a GaN channel with an a-SrO dielectric was studied in ML-r2SCAN with hybrid band edges (remark: a learned potential made the glass; this method failed a lab check), where its conduction-band offset ΔE$_c$ (insulator relative to the semiconductor) equals 0.91 eV.
Within ML-r2SCAN, YCa$_3$ [R-3m, No. 166] is found to have a formation energy of 0.07 eV per atom.